Rough figures, taken from calculations and perturbed at random

According to approximate HSE06, Al at a B site paired with B substituting for N in h-BN (space group P63/mmc) has a binding energy (positive if they attract) (Fermi level at mid-gap) of 0.85 eV.
At the approximate HSE06 level, Ga in place of one Si atom paired with Mg on the Si site in α-quartz SiO2 (space group P3221) (remark: the host may rearrange around Mg_Si(0)) shows a complex binding energy for total charge 0 of 2.71 eV.
According to approximate HSE06, F substituting for O paired with a H interstitial in cubic Y2O3 (space group Ia-3) has a reaction energy gain for F_O(0) + H_i(-1) → F_O–H_i(-1) of 0.22 eV.
According to approximate HSE06, Si on Sb's site next to a vacancy of Sb in cubic GaSb (remark: Si_Sb–v_Sb(-2) can rearrange into a lower defect; the host may rearrange around Si_Sb–v_Sb(-2); Si_Sb–v_Sb can rearrange into a lower defect; v_Sb(-1) can rearrange into a lower defect; v_Sb can rearrange into a lower defect) has a pair binding energy at total charge -2 of 0.17 eV.
According to approximate HSE06, substitutional Al on the Zr sublattice next to Y substituting for Zr in monoclinic ZrO2 (remark: the host may rearrange around Al_Zr–Y_Zr(0); the host may rearrange around Al_Zr(+1); the host may rearrange around Y_Zr(+1)) has a binding energy with the Fermi level at the host's own trapped hole's level of 1.11 eV.
According to approximate HSE06, a nearest-neighbor pair of a C_S substitution and carbon at a sulfur site in 2H-WS2 has a binding energy of the 0 complex of 0.76 eV.
According to approximate HSE06, interstitial O next to the O_i defect in Hf0.5Zr0.5O2 in hafnia's polar orthorhombic form, with Hf and Zr in alternate (001) planes (remark: O_i–O_i(-4) may not be converged) has a binding energy at E_F = the conduction band's bottom of 0.66 eV.
According to approximate HSE06, a complex of the Te vacancy and a vacancy on the Te sublattice at nearest-neighbour separation in zinc-blende ZnTe (remark: v_Te–v_Te can rearrange into a lower defect; v_Te can rearrange into a lower defect) has a binding energy at E_F = the conduction band's bottom of 0.44 eV.
According to approximate HSE06, the Li interstitial with substitutional N on the O site as its nearest neighbour in B4 ZnO has a binding energy with the Fermi level at mid-gap of 0.42 eV.
According to approximate HSE06, Cd replacing a Ga atom next to a Li interstitial in wurtzite GaN has a binding energy with pair and constituents neutral of 3.31 eV.
According to approximate HSE06, the F_O substitutional defect and substitutional N on the O site side by side in rhombohedral LaAlO3 has a defect-pair binding energy for F_O(+1) + N_O(0) → F_O–N_O(+1) of -0.03 eV.
At the approximate HSE06 level, a nearest-neighbor pair of a Sc_Al substitution and Sc substituting for Al in wurtzite AlN shows a pair binding energy at total charge 0 of -0.13 eV.